Q: What does ML-r²SCAN+rVV10 with HSE06 band edges give for As on S's site in AgAlS2 [P-4m2] (remark: further charges may be stable)?
A: The E(+/0) - E$_{VBM}$ is 0.37 eV.

Q: What does ML-HSE06 give for a F-for-S substitution in monoclinic SiSeS [C2/m, no. 12] (remark: further charges may be stable)?
A: The E(+/0) - E$_{VBM}$ is 1.33 eV.

Task: estimate the ML-HSE06 result for a Ho-for-Sc substitution in monoclinic Na$_{3}$Sc$_{2}$TiS$_{6}$ [C2/m, no. 12] (remark: further charges may be stable; 4f levels left out).
Answer: E(+/0) - E$_{VBM}$ 0.08 eV

Q: What does ML-HSE06 give for an As-for-Ge substitution in cubic Ge$_{3}$N$_{4}$ [P$\bar{4}$3m, no. 215] (remark: further charges may be stable)?
A: The E(+/0) - E$_{VBM}$ is 3.06 eV.

Task: estimate the ML-r²SCAN with HSE06 band edges result for a Ti vacancy in trigonal La$_{4}$Ti$_{3}$O$_{12}$ [P31c, no. 159] (remark: further charges may be stable).
Answer: E(+/0) - E$_{VBM}$ 1.25 eV

Task: estimate the ML-r²SCAN with HSE06 band edges result for Tm on Zn's site in ZnRh2O4 [Fd-3m] (remark: further charges may be stable; 4f levels left out).
Answer: E(+/0) - E$_{VBM}$ 2.75 eV

Task: estimate the ML-r²SCAN with HSE06 band edges result for a Zr-for-Ba substitution in trigonal BaGeTeO$_{6}$ [P$\bar{3}$1c, no. 163] (remark: further charges may be stable).
Answer: E(+/0) - E$_{VBM}$ 3.20 eV

Task: estimate the ML-HSE06 result for a N-for-O substitution in orthorhombic NiWO$_{3}$F$_{2}$ [Cmcm, no. 63] (remark: further charges may be stable).
Answer: E(+/0) - E$_{VBM}$ 0.94 eV